Machine-learning estimates, not calculations

{"compound": "rutile GeO₂", "system": "vanadium diffusing interstitially, q = 0", "method": "ML-estimated DFT-HSE06", "migration barrier [eV]": 0.84}
{"compound": "zinc-blende BAs", "system": "V_B-mediated Ta_B diffusion, q = -1", "method": "ML-predicted DFT-r2SCAN", "migration barrier [eV]": 3.73}
{"compound": "Ge", "space_group": "Fd-3m", "system": "P migration by the vacancy mechanism, diamond-cubic, on Ge's site, paired with a vacancy of Ge, charge -1", "method": "surrogate DFT-r2SCAN", "migration barrier [eV]": 1.62}
{"compound": "wurtzite BeO", "system": "S diffusing interstitially, q = -2", "method": "ML-predicted DFT-r2SCAN", "migration barrier [eV]": 1.27}
{"compound": "β-Si₃N₄", "system": "S diffusing interstitially, q = +2", "method": "ML-estimated DFT-HSE06", "migration barrier [eV]": 0.78}
{"compound": "monoclinic ZrO₂", "system": "V_O-mediated As_O diffusion, q = +1", "method": "ML-predicted DFT-r2SCAN", "migration barrier [eV]": 2.61}
{"compound": "zinc-blende GaSb", "system": "V_Ga-mediated Hf_Ga diffusion, q = +1", "method": "ML-estimated DFT-HSE06", "migration barrier [eV]": 1.99}
{"compound": "rock-salt TiC", "system": "V_C-mediated F_C diffusion", "method": "ML-DFT-r2SCAN", "migration barrier [eV]": 3.22}
{"compound": "rutile TiO₂", "system": "Mo diffusing interstitially, q = +2", "method": "ML-predicted DFT-r2SCAN", "migration barrier [eV]": 1.62}
{"compound": "Si2N2O", "space_group": "Cmc21", "system": "Ag migration by the interstitial mechanism, orthorhombic, charge -1", "method": "ML-DFT-r2SCAN", "migration barrier [eV]": 0.54}
{"compound": "zinc-blende ZnSe", "system": "W diffusing interstitially, q = +6", "method": "surrogate DFT-r2SCAN", "migration barrier [eV]": 1.93}
{"compound": "zinc-blende AlAs", "system": "N diffusing interstitially, q = -2", "method": "estimated DFT-r2SCAN", "migration barrier [eV]": 1.54}
{"compound": "diamond-cubic C", "system": "V_C-mediated Sc_C diffusion, q = -1", "method": "ML-DFT-HSE06", "migration barrier [eV]": 8.86}
{"compound": "β-Ga₂O₃", "system": "V_Ga-mediated W_Ga diffusion, q = 0", "method": "ML-estimated DFT-HSE06", "migration barrier [eV]": 3.05}
{"compound": "cuprite Cu₂O", "system": "Mn diffusing interstitially, q = +3", "method": "ML-DFT-r2SCAN", "migration barrier [eV]": 0.65}
{"compound": "InP", "space_group": "F-43m", "system": "Ge migration by the interstitial mechanism, zinc-blende, charge +4", "method": "estimated DFT-r2SCAN", "migration barrier [eV]": 1.96}
{"compound": "fluorite-type CaF₂", "system": "Au diffusing interstitially, q = -1", "method": "ML-DFT-r2SCAN", "migration barrier [eV]": 0.98}
{"compound": "zinc-blende ZnTe", "system": "W diffusing interstitially, q = +4", "method": "surrogate DFT-r2SCAN", "migration barrier [eV]": 1.43}
{"compound": "WS2", "space_group": "P63/mmc", "system": "Cu migration by the interstitial mechanism, bulk 2H, charge 0", "method": "ML-predicted DFT-r2SCAN", "migration barrier [eV]": 0.61}
{"compound": "LaAlO3", "space_group": "R-3c", "system": "S migration by the interstitial mechanism, rhombohedral, charge -2", "method": "ML-predicted DFT-HSE06", "migration barrier [eV]": 1.25}
{"compound": "zinc-blende GaAs", "system": "Sc diffusing interstitially, q = +3", "method": "surrogate DFT-r2SCAN", "migration barrier [eV]": 1.39}
{"compound": "bixbyite Sc₂O₃", "system": "F diffusing interstitially, q = +1", "method": "ML-predicted DFT-r2SCAN", "migration barrier [eV]": 2.19}
{"compound": "wurtzite ZnO", "system": "Zr diffusing interstitially, q = +2", "method": "ML-estimated DFT-r2SCAN", "migration barrier [eV]": 1.25}
{"compound": "bixbyite Y₂O₃", "system": "Te diffusing interstitially, q = -2", "method": "ML-predicted DFT-r2SCAN", "migration barrier [eV]": 1.57}
{"compound": "zircon-type ZrSiO₄", "system": "Ta diffusing interstitially, q = +2", "method": "surrogate DFT-r2SCAN", "migration barrier [eV]": 0.46}
{"compound": "wurtzite AlN", "system": "Be diffusing interstitially, q = 0", "method": "surrogate DFT-r2SCAN", "migration barrier [eV]": 1.46}
{"compound": "θ-Al₂O₃", "system": "Fe diffusing interstitially, q = 0", "method": "estimated DFT-r2SCAN", "migration barrier [eV]": 0.15}
{"compound": "MoS2", "space_group": "P63/mmc", "system": "P migration by the interstitial mechanism, bulk 2H, charge +1", "method": "ML-DFT-r2SCAN", "migration barrier [eV]": 0.94}
{"compound": "SrTiO3", "space_group": "I4/mcm", "system": "Ge migration by the interstitial mechanism, tetragonal, charge 0", "method": "estimated DFT-r2SCAN", "migration barrier [eV]": 0.99}
{"compound": "SnO", "space_group": "P4/nmm", "system": "Br migration by the interstitial mechanism, tetragonal, charge +3", "method": "surrogate DFT-r2SCAN", "migration barrier [eV]": 1.11}
{"compound": "SiO2", "space_group": "P3221", "system": "vanadium migration by the interstitial mechanism, α-quartz, charge 0", "method": "surrogate DFT-r2SCAN", "migration barrier [eV]": 0.84}
{"compound": "HfO2", "space_group": "P21/c", "system": "vanadium migration by the interstitial mechanism, monoclinic, charge +5", "method": "ML-estimated DFT-r2SCAN", "migration barrier [eV]": 2.16}